ML estimates for possibly hypothetical materials (not first-principles results):

We ran ML-DFT (r2SCAN) on Er4La2Si3Se3S12 (Fm-3, cubic) and found that its hole Fröhlich parameter α_h is 2.39.